Surrogate-model predictions

We ran ML-estimated r2SCAN+rVV10 on rhombohedral InF3(01-12) covered by fcc Cu(111) (remark: this method failed a lab check: work of separation) and found that its work of separation W_sep is 0.89 J m-2.
We ran ML-estimated r2SCAN+rVV10 on R-3c GaF3(10-14) on P21/m TiS3(001) and found that its work of separation W_sep is 0.35 J m-2.
When tetragonal NbTe4(111) covered by cubic YB12(111) is calculated with ML-estimated r2SCAN+rVV10, the work of separation W_sep is 1.54 J m-2.
When orthorhombic CuTe(001) covered by orthorhombic HfSi(001) is calculated with ML-estimated r2SCAN+rVV10, the work of separation W_sep is 0.88 J m-2.
We ran ML-estimated r2SCAN+rVV10 on cubic ScNiBi(110) covered by orthorhombic GdAlO3(100) and found that its work of separation W_sep is 1.14 J m-2.
We ran ML-estimated r2SCAN+rVV10 on FeB-type TiB(001) covered by orthorhombic TiGe2(111) and found that its work of separation W_sep is 3.31 J m-2.
When cubic Pd3Sn(100) covered by cubic TiIr3(110) is calculated with ML-estimated r2SCAN+rVV10, the work of separation W_sep is 4.42 J m-2.
When ε-Cu15Si4(100) covered by tetragonal HfH2(112) is calculated with ML-estimated r2SCAN+rVV10, the work of separation W_sep is 2.77 J m-2.
When P63/mcm Sc5Ge3(10-10) on Pm-3m TaIr3(100) is calculated with ML-estimated r2SCAN+rVV10, the work of separation W_sep is 4.77 J m-2.
We ran ML-estimated r2SCAN+rVV10 on cubic PbSe(100) covered by cubic ScPtSb(110) and found that its work of separation W_sep is 1.15 J m-2.
We ran ML-estimated r2SCAN+rVV10 on I4/mcm W2B(101) on P-4m2 InGaSb2(001) [zincblende (100)] (remark: this method failed a lab check: work of separation) and found that its work of separation W_sep is 2.56 J m-2.
We ran ML-estimated r2SCAN+rVV10 on hexagonal PbI2(0001) [4H polytype] covered by tetragonal Na2HgO2(001) and found that its work of separation W_sep is 0.2 J m-2.
We ran ML-estimated r2SCAN+rVV10 on orthorhombic V3B4(112) covered by fcc Cu(110) and found that its work of separation W_sep is 3.59 J m-2.
We ran ML-estimated r2SCAN+rVV10 on Pm-3m SrTl(100) on Fm-3m SrF2(110) (remark: this method failed a lab check: work of separation) and found that its work of separation W_sep is 0.76 J m-2.
We ran ML-estimated r2SCAN+rVV10 on trigonal MgBe2N2(10-11) covered by tetragonal KInTe2(110) and found that its work of separation W_sep is 0.37 J m-2.
When Pnma Co2Si(101) on P-62m CaAgAs(10-10) is calculated with ML-estimated r2SCAN+rVV10 (remark: this method failed a lab check: work of separation), the work of separation W_sep is 2.86 J m-2.
When Fddd BaAu2P4(011) on F-43m BAs(111)B is calculated with ML-estimated r2SCAN+rVV10, the work of separation W_sep is 1.59 J m-2.
We ran ML-estimated r2SCAN+rVV10 on tetragonal Cu2HgSiTe4(001) covered by tetragonal Pt2Si(100) (remark: this method failed a lab check: work of separation) and found that its work of separation W_sep is 1.16 J m-2.
When 3C-Ag(111) covered by inverse perovskite Ti3InN(111) is calculated with ML-estimated r2SCAN+rVV10, the work of separation W_sep is 2.78 J m-2.
When InSe(0001) [P-6m2] covered by orthorhombic Mo2C(101) is calculated with ML-estimated r2SCAN+rVV10 (remark: this method failed a lab check: work of separation), the work of separation W_sep is 1.47 J m-2.
We ran ML-estimated r2SCAN+rVV10 on tetragonal Bi2O2Se(101) covered by tetragonal TaTe4(110) (remark: this method failed a lab check: work of separation) and found that its work of separation W_sep is 0.25 J m-2.
We ran ML-estimated r2SCAN+rVV10 on Fm-3m Ac(110) on Pmc21 AlInN2(100) [wurtzite (11-20)] (remark: this method failed a lab check: work of separation) and found that its work of separation W_sep is 2.34 J m-2.
We ran ML-estimated r2SCAN+rVV10 on monoclinic As2Te3(001) covered by face-centered cubic Pb(111) (remark: this method failed a lab check: work of separation) and found that its work of separation W_sep is 0.5 J m-2.
When orthorhombic PbO(100) covered by rhombohedral NdAlO3(0001) is calculated with ML-estimated r2SCAN+rVV10, the work of separation W_sep is 0.52 J m-2.